Surrogate-model predictions

4H-SiC (space group P63mc), extra, interstitial Cr atom beside Al in place of one Si atom by ML-HSE06 (remark: shallow levels aren't counted) => transition level above valence band (0/-1) 3.02 eV
rutile SnO2, complex of C substituting for O and Sb on the Sn site by ML-predicted HSE06 (remark: shallow levels aren't counted) => +3/0 level, VBM-referenced 2.08 eV
monoclinic HfO2 (space group P21/c), complex of interstitial N and substitutional Ca on the Hf site at nearest-neighbour separation by ML-estimated HSE06 (remark: shallow levels aren't counted) => thermodynamic charge transition level (0/-1) from the valence band 2.5 eV
alpha-Al2O3 (space group R-3c), 1NN complex of the B-on-Al substitution with one N atom in place of a host O atom by estimated HSE06 (remark: shallow levels aren't counted) => location of ε(+1/0) above the valence band edge 1.97 eV
bixbyite Y2O3, complex of a Na_Y substitution and tungsten substituting for yttrium by ML-HSE06 (remark: shallow levels aren't counted) => transition level above valence band (+1/0) 2.86 eV
crystalline InGaZnO4, with Ga and Zn ordered in rows, Ca_In-F_i complex by estimated HSE06 (remark: shallow levels aren't counted) => 0/-1 charge-state transition energy above the VBM 0.91 eV
wurtzite GaN, Be at a site normally held by Ga and a single Re atom replacing Ga on neighbouring sites by ML-estimated HSE06 (remark: shallow levels aren't counted) => transition level above valence band (+1/0) 2.06 eV
diamond-cubic Ge (space group Fd-3m), P replacing a Ge atom next to S in place of one Ge atom by ML-estimated HSE06 (remark: shallow levels aren't counted) => energy of the +1/-1 transition above the valence band top 0.74 eV
HfZrO4 (space group Pc), nearest-neighbor pair of a manganese atom occupying a hafnium site and magnesium in place of one zirconium atom, an ordered alloy by estimated HSE06 (remark: shallow levels aren't counted) => ε(+1/0) referenced to the valence band edge 0.97 eV
hafnon (HfSiO4), C on Si's site next to a vacancy of Si by estimated HSE06 (remark: shallow levels aren't counted) => -4/-6 level, VBM-referenced 6.96 eV
monoclinic ZrO2 (space group P21/c), first-neighbour pair formed by B at a site normally held by Zr and interstitial H by ML-estimated HSE06 (remark: shallow levels aren't counted) => +1/0 ionization level above the VBM 0.72 eV
c-BN, F_N-Si_B complex by ML-estimated HSE06 (remark: shallow levels aren't counted) => +1/0 thermodynamic level (from VBM) 4.33 eV
rutile GeO2, nearest-neighbor pair of a Li interstitial and S in place of one O atom by ML-HSE06 (remark: shallow levels aren't counted) => transition level above valence band (+5/+3) 0.23 eV
2H-MoS2 (space group P63/mmc), F_S-Fe_i complex by ML-predicted HSE06 (remark: shallow levels aren't counted) => transition level above valence band (+1/0) 1.08 eV
zinc-blende InP (space group F4̄3m, #216), P vacancy adjacent to a vanadium interstitial by estimated HSE06 hybrid DFT (remark: shallow levels aren't counted) => charge-state transition level (+1/0) referenced to the VBM 0.89 eV
In0.5Ga0.5As, with In and Ga in alternate (001) planes (the real alloy is mostly random), nearest-neighbor pair of a Ni atom at an interstitial site and a Ta_Ga substitution by surrogate HSE06 (remark: shallow levels aren't counted) => E(+1/0) − E_VBM 0.55 eV
β-Si3N4 (space group P63/m), Sn at a site normally held by Si next to one Ge atom in place of a host Si atom by ML-HSE06 (remark: shallow levels aren't counted) => 0/-2 thermodynamic level (from VBM) 4.2 eV
cubic CdTe, tin at a cadmium site beside silver substituting for cadmium by surrogate HSE06 (remark: shallow levels aren't counted) => position of the +1/-1 level above the VBM 1.18 eV
Si-I, F on Si's site next to interstitial Mn by ML-HSE06 (remark: shallow levels aren't counted) => transition level for +1/0 relative to the VBM 0.55 eV
alpha-quartz SiO2, Ca_Si substitution next to a F_i interstitial by ML-estimated HSE06 (remark: shallow levels aren't counted) => transition level for -2/-3 relative to the VBM 4.45 eV
zinc-blende SiGe (space group F-43m), B on Si's site next to Mn on Ge's site, an ordered alloy by ML-HSE06 (remark: shallow levels aren't counted) => 0/-1 ionization level above the VBM 0.63 eV
w-AlN, complex of a V_N vacancy and an extra, interstitial Al atom by ML-HSE06 (remark: shallow levels aren't counted) => transition level above valence band (-1/-2) 5.45 eV
ZrSiO4 (space group I41/amd), Mn substituting for Si adjacent to a single Mn atom replacing Si by ML-HSE06 (remark: shallow levels aren't counted) => thermodynamic charge transition level (+2/+1) from the valence band 1.27 eV
rhombohedral LaAlO3, first-neighbour pair formed by the Be_Al substitutional defect and F substituting for O by ML-predicted HSE06 (remark: shallow levels aren't counted) => thermodynamic charge transition level (+2/+1) from the valence band 0.36 eV